Estimates, from a fitted model

For each compound: ML-estimated modulus of compression [GPa]; ML-estimated enthalpy of formation from the elements [eV per atom]
Pt₀.₀₈Au₀.₉₂: 179 0.01
Sr₀.₀₅Ba₀.₉₅F₂: 57 -4.2
Sb₁.₉As₀.₁S₃: 26.7 -0.27
La₄AgPd (P2/c): 43.1 -0.39
Cs₀.₈Rb₀.₂PbCO₃F: 34.5 -1.9
Cu₁₅Ge₄ (I4̄3d): 129 -0.03
LaNiGe₄: 94 -0.54
Na₂AlN: 41.0 -0.33
Mn3Sb4P3Ir5: 152 -0.45
IrNi: 275 0.02
Cd₀.₆₃Be₀.₃₇Te: 49.0 -0.47
RbGa2Te4: 17.8 -0.64
Ca₂FeW₂O₉: 110 -2.6
TcH₄AsO₄ (I4₁/a): 22.5 -1.0
MnMoRh: 200 -0.18
MgRu: 125 -0.02
Sn₂FeReO₆ (P2₁/c): 115 -1.7
Cu₃Cr₂(GeO₄)₃: 147 -1.8
Nb₄Bi₂.₄Pb₀.₆: 97 -0.10
Sr₂Y(CuO₂)₄: 117 -2.0
Re₀.₃Os₀.₇ (P6₃/mmc): 396 -0.12
Co₄As₃: 140 -0.26
Ba3Ga2Ge2 (Immm): 37.9 -0.61
CdAsS₃: 33.1 -0.37